Task: estimate the ML-DFT-r2SCAN result for the Sc–Mg antisite pair in ScMg4O5 [R-3m, #166] (charge: 0).
Answer: antisite pair formation energy (nearby sites) -0.15 eV

Task: estimate the ML-DFT-r2SCAN result for the Ir–La antisite pair in Ir2LaSr3O9 [P6_3/mmc, #194] (charge: 0).
Answer: antisite pair formation energy (nearby sites) 3.48 eV

Task: estimate the ML-DFT-r2SCAN result for the Cd–Zn antisite pair in Zn7CdSe8 [F-43m, #216] (charge: 0).
Answer: antisite pair formation energy (nearby sites) -0.11 eV

Q: What does ML-DFT-r2SCAN give for the Ga–Gd antisite pair in gadolinium gallium garnet (Gd3Ga5O12) (charge: 0)?
A: The antisite pair formation energy (nearby sites) is 2.92 eV.

Q: What does ML-DFT-r2SCAN give for the Ni–Si antisite pair in NiY2Si3 [P-62m, #189] (charge: 0)?
A: The antisite pair formation energy (nearby sites) is 1.30 eV.

Task: estimate the ML-DFT-r2SCAN result for the Pd–Ni antisite pair in Pd3NiFe8 [P4/mmm, #123] (charge: 0).
Answer: antisite pair formation energy (nearby sites) -0.11 eV

Task: estimate the ML-DFT-r2SCAN result for Al and Zn on each other's sites in Zn2Al3 [P-3m1] (charge: 0).
Answer: antisite pair formation energy (nearby sites) 0.11 eV

Task: estimate the ML-r²SCAN+rVV10 result for the Ga–Ir antisite pair in GaIrCa2 [R3m, #160] (charge: 0).
Answer: antisite pair formation energy (nearby sites) 0.74 eV

Q: What does ML-DFT-r2SCAN give for the Cd–Pd antisite pair in Pd2Cd [Pna2_1, #33] (charge: 0)?
A: The antisite pair formation energy (nearby sites) is 0.51 eV.

Task: estimate the ML-DFT-r2SCAN result for Au and Ti on each other's sites in TiAu4 [Pnma] (charge: 0).
Answer: antisite pair formation energy (nearby sites) 1.06 eV

Task: estimate the ML-DFT-r2SCAN result for Sn and V on each other's sites in CuSnVS4 [Imma] (charge: 0).
Answer: antisite pair formation energy (nearby sites) 0.53 eV

Q: What does ML-r²SCAN+rVV10 give for Fe and Sb on each other's sites in FeSbTe3 [R-3] (charge: 0)?
A: The antisite pair formation energy (nearby sites) is 0.80 eV.

Q: What does ML-DFT-r2SCAN give for the Y–Ir antisite pair in Ir7Y2 [R-3m, #166] (charge: 0)?
A: The antisite pair formation energy (nearby sites) is 2.67 eV.

Task: estimate the ML-r²SCAN+U+rVV10 result for the Mo–Ti antisite pair in Mo3TiHf2O15 [P4/n, #85] (charge: 0).
Answer: antisite pair formation energy (nearby sites) 2.12 eV

Task: estimate the ML-r²SCAN+rVV10 result for the Se–Na antisite pair in sodium tetraselenide (NaSe2) [I-42d, #122] (charge: 0).
Answer: antisite pair formation energy (nearby sites) 1.82 eV

Task: estimate the ML-DFT-r2SCAN result for the Al–Cr antisite pair in AlCr4B6 MAB phase (charge: 0).
Answer: antisite pair formation energy (nearby sites) 1.85 eV